Estimates, from a fitted model

# ML-estimated static dielectric constant ε_s; ML-estimated hardness [GPa]; ML-estimated thermal conductivity [W m⁻¹ K⁻¹]; ML-estimated atomic volume [Å³ per atom]; ML-estimated enthalpy of formation ΔH_f [eV/atom]
BaTa2P6O21 is 9.0, 6.3, 2.70, 14.46, -2.71
Na1.78Ag0.22MoO4 is 7.3, 2.82, 1.57, 14.42, -2.04
Na0.9K0.1AgF4 (#140) is 6.0, 1.48, 1.53, 13.88, -1.79
Nd2MnCoO6 is 17.8, 9.4, 2.62, 11.47, -2.81
Sr5Ta2.88Nb1.12O15 is 33.7, 7.6, 1.46, 13.38, -3.30
ScNC8O8 is 4.36, 3.40, 3.88, 14.55, -1.05
La2Nd2GeO8 is 19.9, 7.5, 1.66, 14.92, -3.42
Sc0.65Al0.35N (#186) is 27.9, 15.2, 9.2, 11.16, -1.90
SrFeSbSe5 is 22.2, 1.56, 0.79, 26.2, -0.75
LiBrO3 is 6.6, 2.56, 1.43, 13.27, -0.74
Sr3HoAu3O9 is 11.9, 5.5, 1.87, 14.54, -2.02
Mg0.92Be0.08O is 10.2, 9.0, 17.1, 9.19, -3.11
Ba2NiAs2O8 is 9.7, 3.97, 2.16, 15.44, -2.23
MgW6O13 is 15.1, 14.3, 6.5, 11.21, -2.09
Ba0.85Sr0.15WO4 is 9.3, 3.58, 2.53, 16.03, -2.79
cesium magnesium fluoride (CsMgF3) is 7.2, 2.14, 2.28, 16.58, -3.56
Pr0.8Al1.2O3 is 12.7, 14.9, 7.0, 11.61, -3.63
LaNdO3 is 28.7, 6.0, 2.18, 16.03, -3.74
CuTeMoO6 is 14.5, 3.99, 1.78, 13.25, -1.44
ZnMgSn2P8O24 is 9.1, 6.1, 1.96, 13.21, -2.33
ErSr2TaO6 is 24.3, 8.0, 2.60, 13.99, -3.50
Zn5Ta4O15 is 14.3, 7.5, 3.30, 12.40, -2.55
Sr2CoFe(CO3)4 is 8.2, 4.10, 2.37, 11.51, -2.02
BaNb4O11 is 76, 7.1, 1.72, 13.27, -2.99
ZrCl3.0685Br0.1615 is 7.0, 1.74, 1.76, 27.5, -1.98
HgFe7O12 (#34) is 19.6, 7.8, 5.3, 10.99, -1.57
BeSi6Eu8Se21 is 10.7, 2.33, 1.10, 26.4, -1.41
Ca4GdTb3O10 is 18.8, 7.4, 1.54, 14.51, -3.60
KCuB3F12 is 3.85, 3.02, 2.05, 12.70, -2.87
Mn2SeO4 is 9.9, 3.59, 1.94, 13.63, -1.62
Fe2Si0.25C0.75O4 is 9.7, 4.59, 2.39, 10.64, -1.70
K6Ta2Zn4TeO14 is 11.3, 3.80, 1.24, 15.53, -2.21